Predictions of a model fitted to DFT for real and hypothetical materials (not calculations)

Compound	Method	Remark	Effective work function [eV]
Nb3Sb on amorphous HfSiO4 with 7 O/nm² between them	ML-DFT-r2SCAN	a learned potential made the glass; this method failed a lab check	4.69